Estimates for ideal, clean interfaces

compound  functional  W<sub>sep</sub> [J/m²]
hexagonal LaZn<sub>5</sub>(11-21) deposited on γ-Ni(100)  ML-r²SCAN+rVV10  3.63